# Learned estimates of DFT results

| compound | method | remark | predicted bandgap energy with band tails omitted [eV] |
|---|---|---|---|
| a-Si–Te–S (12 at.% Si, 77 at.% Te and 11 at.% S) | ML-r2SCAN+D3 | a learned potential made the glass | 1.06 |
| amorphous Sb22Ga2Si4Se72 | ML-HSE06 hybrid DFT | a learned potential made the glass | 1.60 |
| a-Sb–Se (14 at.% Sb and 86 at.% Se) | ML-r2SCAN+D3 | a learned potential made the glass | 1.24 |
| a-Ga–Ge–Se–S (20 at.% Ga, 50 at.% Ge, 14 at.% Se and 16 at.% S) | ML-HSE06 hybrid DFT | a learned potential made the glass | 1.80 |